Formula  Functional  Remark  Young's modulus of elasticity [GPa]
non-crystalline Al–Y–Si–O (14.9 at.% Al, 14.1 at.% Y, 9.2 at.% Si and 61.8 at.% O)  ML-r²SCAN+rVV10  a learned potential made the glass  109
amorphous Ga48Sn45Hf7 oxide  ML-r²SCAN+rVV10  a learned potential made the glass  132
non-crystalline GeSbTeSe (atomic ratio Ge:Sb:Te:Se = 13:45:32:10)  ML-r²SCAN+rVV10  a learned potential made the glass  24.9
non-crystalline Sn–P–Si–Zn–O (16.8 at.% Sn, 8.6 at.% P, 4.6 at.% Si, 3 at.% Zn and 67.1 at.% O)  ML-r²SCAN+rVV10  a learned potential made the glass  82
non-crystalline Hf–Sc–Zr–Ba–O (22.3 at.% Hf, 5.7 at.% Sc, 3.9 at.% Zr, 3.5 at.% Ba and 64.5 at.% O)  ML-r²SCAN+rVV10  a learned potential made the glass  125
non-crystalline Ga–Zn–In–O (19.3 at.% Ga, 19.3 at.% Zn, 5.3 at.% In and 56.1 at.% O)  ML-r²SCAN+rVV10  a learned potential made the glass  101
amorphous H46Al28Sr17Zr9 oxide  ML-r²SCAN+rVV10  a learned potential made the glass  71
non-crystalline GeAsSe (atomic ratio Ge:As:Se = 40:14:46)  ML-r²SCAN+rVV10  a learned potential made the glass  28.1
non-crystalline In–Zn–Si–O (17.4 at.% In, 12.5 at.% Zn, 10.5 at.% Si and 59.6 at.% O)  ML-r²SCAN+rVV10  a learned potential made the glass  92
non-crystalline SiC1.564 (2.468 g/cc)  ML-r²SCAN+rVV10  a learned potential made the glass  221
non-crystalline P–Zn–La–O (17.4 at.% P, 12.8 at.% Zn, 5.3 at.% La and 64.4 at.% O)  ML-r²SCAN+rVV10  a learned potential made the glass  62
amorphous K36Ca30Sr18Si16 oxide  ML-r²SCAN+rVV10  a learned potential made the glass  45.2
non-crystalline Si–Ti–B–O–N (31.1 at.% Si, 5.1 at.% Ti, 2.7 at.% B, 30.6 at.% O and 30.6 at.% N)  ML-r²SCAN+rVV10  a learned potential made the glass  146
a-FeCoMoB (atomic ratio Fe:Co:Mo:B = 39:17:5:39)  ML-r²SCAN  a learned potential made the glass; the modulus is about 15% above a fully relaxed glass's  223
non-crystalline Zr–Hf–Si–O (24.7 at.% Zr, 6.3 at.% Hf, 2.3 at.% Si and 66.7 at.% O)  ML-r²SCAN+rVV10  a learned potential made the glass  137
non-crystalline GeSiSe (atomic ratio Ge:Si:Se = 33:32:35)  ML-r²SCAN+rVV10  a learned potential made the glass  52.6
non-crystalline Ti–Al–O (19.8 at.% Ti, 16.2 at.% Al and 64 at.% O)  ML-r²SCAN+rVV10  a learned potential made the glass  142
non-crystalline AlBC (atomic ratio Al:B:C = 19:12:69)  ML-r²SCAN  a learned potential made the glass; the modulus is about 15% above a fully relaxed glass's  165
non-crystalline GeSbTeS (atomic ratio Ge:Sb:Te:S = 3:12:15:70)  ML-r²SCAN+rVV10  a learned potential made the glass  15.1
non-crystalline Y–Si–Al–B–O (19.9 at.% Y, 8.4 at.% Si, 5.7 at.% Al, 4.2 at.% B and 61.7 at.% O)  ML-r²SCAN+rVV10  a learned potential made the glass  102
non-crystalline Hf–Zr–Al–O (15.3 at.% Hf, 10.8 at.% Zr, 8.7 at.% Al and 65.2 at.% O)  ML-r²SCAN+rVV10  a learned potential made the glass  147
non-crystalline Ta–B–O (25.4 at.% Ta, 4.5 at.% B and 70.1 at.% O)  ML-r²SCAN+rVV10  a learned potential made the glass  86
non-crystalline ZrBN (atomic ratio Zr:B:N = 4:16:80)  ML-r²SCAN  a learned potential made the glass; the modulus is about 15% above a fully relaxed glass's  53
non-crystalline Al–K–Si–Sr–O (26.7 at.% Al, 10.5 at.% K, 4.4 at.% Si, 2.2 at.% Sr and 56.2 at.% O)  ML-r²SCAN+rVV10  a learned potential made the glass  69
amorphous Ti71Nb29 oxide  ML-r²SCAN+rVV10  a learned potential made the glass  106
amorphous Nb36Zr33Ge31 oxide  ML-r²SCAN+rVV10  a learned potential made the glass  82
non-crystalline In–Hf–O–N (42.3 at.% In, 1.8 at.% Hf, 34.2 at.% O and 21.8 at.% N)  ML-r²SCAN+rVV10  a learned potential made the glass  106
non-crystalline Ge–Hf–La–O (23.2 at.% Ge, 6.1 at.% Hf, 4.8 at.% La and 65.9 at.% O)  ML-r²SCAN+rVV10  a learned potential made the glass  75
amorphous Si82Na12Ta6 oxide  ML-r²SCAN+rVV10  a learned potential made the glass  62
amorphous Fe72B18Si10  ML-r²SCAN  a learned potential made the glass; the modulus is about 15% above a fully relaxed glass's  176
amorphous Sb13Te43Ge44  ML-r²SCAN+rVV10  a learned potential made the glass  30.5
non-crystalline Ti–Bi–W–O (24.6 at.% Ti, 5.7 at.% Bi, 3 at.% W and 66.7 at.% O)  ML-r²SCAN+rVV10  a learned potential made the glass  96